Neural-network predictions for real and hypothetical materials (not calculations).

Al4Co3Mn [R-3m] | ML-r²SCAN | plasma frequency ωp 3.7 eV